Read every value below as a machine-learned estimate of what the stated method would give, not as a calculation or measurement. Some random noise has been added.

The ML-r2SCAN+rVV10 data give the relaxed work of separation for a layer of Cr(110) on a substrate of β-silicon nitride-type Si3N4(10-10) with 9.1e14 atoms/cm² of Al sandwiched between them (remark: this method failed its lab check) as about 2.6 J/m².
ML-r2SCAN | Ta(110) on TiN(110) (rock salt structure) with 0.27 ML of B trapped beneath the film (remark: not checked against measurements) | film-substrate work of separation (including relaxation, with the impurity remaining on the surface where it is more stable) | 4.00 J/m2
Next is the Li(110)/TaN-ended ε-Fe2N-type Ta2N(-12-11) junction incorporating H at 1 monolayer coverage (remark: not checked against measurements), where ML-r2SCAN puts the work of separation (relaxed, with the impurity staying on whichever surface gives the lower energy) at 2.0 J/m2.
When Au(001) on rutile-type SiO2(110) with H impurities at 5.3e14 cm⁻² between them (remark: this method failed a lab check: a work of adhesion's change between two substrates) is treated with ML-r2SCAN+rVV10, the film-substrate work of separation (including relaxation, with the impurity remaining on the surface where it is more stable) is 0.2 J/m2.
The ML-r2SCAN data give the separation energy per unit area (after relaxation, impurity kept on the side that minimizes the energy) for the Pd(111)-on-polar orthorhombic hafnia-type HfO2(110) interface carrying 2.7e14 atoms/cm² of H (remark: not checked against measurements) as 1.1 J/m2.
Modelling the CuAu(101)/monoclinic tungsten trioxide-type WO3(001) boundary decorated with C at 1/3 monolayer coverage (remark: this method failed a lab check: a work of adhesion's change between two substrates) with ML-r2SCAN+rVV10, one finds that the interfacial work of separation (both surfaces relaxed, impurity retained by the one that binds it more strongly) is 0.5 J/m2.
The entry for Ta-ended TaN(10-11) (tungsten carbide structure) covered first with O at a dose of 1.0e15 cm^-2 and then with CoAl(110) (remark: not checked against measurements) records the ML-r2SCAN relaxed separation work as 0.9 J/m2.
With exchange and correlation described by ML-r2SCAN+rVV10, the relaxed film-substrate work of separation for zircon-type ZrSiO4(100) covered first with a sheet density of 8.2e14 O atoms per cm² and then with Pt(001) (remark: this method failed a lab check: a work of adhesion's change between two substrates) is 1.46 J/m2.
Question: For the Bi(0001)/V-ended V2AlC(0001) (211 MAX structure) interface after the addition of 12.2 atoms of Cr per square nanometre (remark: not checked against measurements), what is the work of separation after relaxation in ML-r2SCAN? Answer: 2.41 J/m².
ML-r2SCAN+rVV10 | CuPd(110) deposited over C at 10.8 atoms per nm² on WO3(010) (monoclinic tungsten trioxide structure) (remark: this method failed a lab check: a work of adhesion's change between two substrates) | relaxed separation work (lower of the values for leaving the impurity on the film or on the substrate) | 0.73 J/m²
The table lists the ML-r2SCAN+rVV10 interfacial work of separation (both surfaces relaxed, impurity retained by the one that binds it more strongly) for the W(110)/δ-MoN-type MoN(10-11) interface after the addition of 0.25 ML of H (remark: this method has passed no lab check, and failed one on pairs that react) as 4.2 J/m².
Based on ML-r2SCAN+rVV10, the interfacial work of separation for Pt3Sn(111) in contact with InTaO4(010) (wolframite structure) across an interface containing 8.0 S atoms per square nanometre (remark: this method failed a lab check: a work of adhesion's change between two substrates) is estimated at 0.5 J/m².
